Learned estimates of DFT results for materials that may not exist (not calculations)

Compound  Symmetry  System  Functional  Remark  Result
HfZr8ReN7  R-3  neutral N vacancy, N-rich  ML-DFT (r2SCAN)  -  formation energy 3.36 eV
HfSb2  Pm  -  ML-DFT (r2SCAN)  -  estimated band gap Eg 0.00 eV
Hg0.3125Mg0.6875S/AlAs0.6875Sb0.3125 on GaSb(001)  -  -  ML-HSE06 + spin-orbit coupling  this method failed a lab check  conduction band offset (AlAs0.6875Sb0.3125 relative to Hg0.3125Mg0.6875S) 0.55 eV
amorphous Si24Ge61Se15  -  -  an ML model of a learned potential  -  mass density 4.42 g cm⁻³
LiMg6AlO8  P4/mmm  (100) face  ML-DFT (r2SCAN)  -  surface energy 1.10 J/m2
Sm3Au3Bi4  I-43d  Bi vacancy  ML-r2SCAN+rVV10 with HSE06 band edges  further charges may be stable; 4f levels left out  (+1/0) defect level above the top of the valence band 0.56 eV
Hf6Fe5Co  Immm  (011) face  ML-DFT (r2SCAN)  -  WF 3.66 eV
K2FeGeSi2O9  P-1  -  ML-hybrid DFT (HSE06)  -  electronic contribution to the dielectric constant 3.33
amorphous Ga46Ge17Se37  -  -  ML-r2SCAN+D3  a learned potential made the glass  estimated bandgap without tail states 1.67 eV
LaRh3/N-terminated diamond (001) Schottky contact  -  -  ML-r2SCAN with HSE06 band edges  this method failed a lab check  electron injection barrier 3.42 eV
K3OI (100) [Pm-3m]/Ba2ZrO4 (001) [I4/mmm] heterojunction  -  -  ML-r2SCAN+rVV10 with HSE06 band edges  -  valence band offset (K3OI relative to Ba2ZrO4) 0.76 eV
BaGaSbO5  C2/c  Si on Ga's site  ML-DD-RSH-CAM  further charges may be stable  (+1/0) defect level above the top of the valence band 5.49 eV
C16H12I2CoN8  P-1  -  ML-r2SCAN+rVV10 and HSE06  -  electronic contribution to the dielectric constant 3.17
Zn32O15Se16S  I-4  -  ML-DFT (r2SCAN)  -  average electron effective mass 0.162 m₀
Cs3Bi2Br9  P-3m1  Mn on Bi's site, in the growth that favours it most  ML-r2SCAN+rVV10 with HSE06 band edges  further charges may be stable  E_form (EF at midgap) 0.33 eV
ZrNiAs2  P4/nmm  (111) surface  ML-RPBE  -  nitrogen adsorption energy calculated with the RPBE functional 0.44 eV